Machine-learning estimates, not calculations

Formula & Symmetry & Case & Functional & E$_{bind}$ ((Vac$_{O}$-Ni$_{i}$)$^{4+}$ formed from Vac$_{O}^{2+}$ + Ni$_{i}^{2+}$, positive if bound) [eV] \\
\hline
monoclinic HfO2 & P21/c & vacancy of O next to interstitial Ni & ML-estimated DFT-HSE06 & -0.58 \\